Crystal; Symmetry; Functional; Mean κ_lat at room temperature with no phonon–isotope scattering (r2SCAN phonon BTE) [W/m-K]
AsO4Y; P-1; ML-DFT-r2SCAN; 4.6